Machine-learning estimates, not calculations

tetragonal ZrO2, -4 state of vacancy-mediated Ge_Zr (V_Zr partner) | surrogate r2SCAN | migration barrier: 2.97 eV
m-HfO2, Sn at a Hf site paired with a Co_i interstitial | ML-HSE06 | pair binding energy for a Fermi level at the host's own trapped hole's level: 0.14 eV
4H-SiC, nearest-neighbor pair of S at a C site and Hf at a Si site | surrogate HSE06 | binding energy of the complex formed via Hf_Si(0) + S_C(0) → Hf_Si–S_C(0): 0.53 eV
wurtzite AlN, complex of the Sn_Al substitutional defect and the Zn_Al substitutional defect at nearest-neighbour separation | ML-HSE06 | stabilization energy of the pair in Sn_Al(+1) + Zn_Al(0) → Sn_Al–Zn_Al(+1): 0.1 eV